## YMn4Co2CuO13 in R-3m
ML-r2SCAN+U shifted to the HSE06 gap results
ordinary-ray index of refraction at a wavelength of 589 nm: 2.84

## RbTlSe2O8 in R-3
ML-r2SCAN shifted to the HSE06 gap results
ordinary-ray index of refraction at a wavelength of 589 nm: 1.80

## Cs3TlTe2O6 in P-3m1
ML-r2SCAN shifted to the HSE06 gap+SOC results
ordinary-ray index of refraction at a wavelength of 589 nm: 1.97

## ZnBeGe2Sb4 in I-4
ML-r2SCAN shifted to the HSE06 gap results
ordinary-ray index of refraction at a wavelength of 589 nm: 4.53

## lead chromium barium sulfide PbCr2BaS6 in R3
ML-r2SCAN shifted to the HSE06 gap results
ordinary-ray index of refraction at a wavelength of 589 nm: 3.63

## MnAsF6 in R-3
ML-r2SCAN+U shifted to the HSE06 gap results
ordinary-ray index of refraction at a wavelength of 589 nm: 1.46

## TiIn2I2Br4 in I4/mmm
ML-r2SCAN+rVV10 shifted to the HSE06 gap results
ordinary-ray index of refraction at a wavelength of 589 nm: 2.79

## Ba2LaF7 in R3m
ML-r2SCAN shifted to the HSE06 gap results
ordinary-ray index of refraction at a wavelength of 589 nm: 1.55

## ordered K1.5Li0.5BeF4 in P-3m1
ML-r2SCAN shifted to the HSE06 gap results
ordinary-ray index of refraction at a wavelength of 589 nm: 1.39

## cesium yttrium vanadium oxide Cs3YV2O8 in P-3m1
ML-r2SCAN shifted to the HSE06 gap results
ordinary-ray index of refraction at a wavelength of 589 nm: 1.88

## cesium titanium fluoride CsTiF4 in P4/nmm
ML-r2SCAN+U shifted to the HSE06 gap results
ordinary-ray index of refraction at a wavelength of 589 nm: 1.54

## NaLi3(NO3)4 in R32
ML-r2SCAN shifted to the HSE06 gap results
ordinary-ray index of refraction at a wavelength of 589 nm: 1.72

## Bi2EuO4F in P4/mmm
ML-r2SCAN shifted to the HSE06 gap results
ordinary-ray index of refraction at a wavelength of 589 nm: 2.20

## Na2ZnN6H14 in I4/m
ML-r2SCAN+rVV10 shifted to the HSE06 gap results
ordinary-ray index of refraction at a wavelength of 589 nm: 1.60

## Y2Sr3O5Te in P4/mmm
ML-r2SCAN shifted to the HSE06 gap results
ordinary-ray index of refraction at a wavelength of 589 nm: 2.17

## AcHSe in P-6m2
ML-r2SCAN shifted to the HSE06 gap results
ordinary-ray index of refraction at a wavelength of 589 nm: 2.63

## MnTlSbCl6 in P312
ML-r2SCAN+U+rVV10 shifted to the HSE06 gap results
ordinary-ray index of refraction at a wavelength of 589 nm: 2.07

## TbCuO3 in P4/mbm
ML-r2SCAN shifted to the HSE06 gap results
ordinary-ray index of refraction at a wavelength of 589 nm: 3.84

## Mg2O(OH)2 in P-3m1
ML-r2SCAN+rVV10 shifted to the HSE06 gap results
ordinary-ray index of refraction at a wavelength of 589 nm: 1.62

## UBa2O2P2 in I4/mmm
ML-r2SCAN shifted to the HSE06 gap results
ordinary-ray index of refraction at a wavelength of 589 nm: 3.13

## La6MoS12 in R-3
ML-r2SCAN shifted to the HSE06 gap results
ordinary-ray index of refraction at a wavelength of 589 nm: 3.13

## sodium thallium protactinium fluoride NaTl2PaF8 in I-4m2
ML-r2SCAN shifted to the HSE06 gap results
ordinary-ray index of refraction at a wavelength of 589 nm: 1.73

## SiTePbSe2 in P-421m
ML-r2SCAN+rVV10 shifted to the HSE06 gap results
ordinary-ray index of refraction at a wavelength of 589 nm: 3.87

## Rb2CsAsSe4 in P3_221
ML-r2SCAN+rVV10 shifted to the HSE06 gap results
ordinary-ray index of refraction at a wavelength of 589 nm: 2.22